# Values estimated by a neural network for materials that may not exist (not calculations)

- film of D88 Ti5Si3(10-10) on orthorhombic CuSbS2(001): ML-r2SCAN+rVV10 (remark: this method failed a lab check) interface separation energy 3.33 J m-2
- CoIn electrode on amorphous HfO2, interfacial oxygen 4.5 nm⁻²: ML-r2SCAN (remark: a learned potential made the glass) unrelaxed work of separation 2.04 J m-2
- Nb7In (space group Im-3m, No. 229), (411)-oriented surface: ML-RPBE RPBE E_ad(OH) -1.59 eV
- PdGe2O6 (space group P42/mnm): ML-r2SCAN mean linear CTE at room temperature 5.0 ×10⁻⁶ K⁻¹
- CuAu2F8 (space group P2, No. 3), at 300 K: ML-r2SCAN lattice thermal conductivity κ_l in the absence of isotopic disorder 1.49 W m⁻¹ K⁻¹
- BaAuIn (space group P63/mmc, No. 194), (10-13)-oriented surface: ML-r2SCAN E_vac − E_F 2.71 eV
- K2HgF5 (space group R3, No. 146): ML-r2SCAN electron effective mass 14.3 m_e
- graphite contact to single-layer TiS3: ML-r2SCAN+rVV10 unrelaxed work of separation W_sep 0.33 J m-2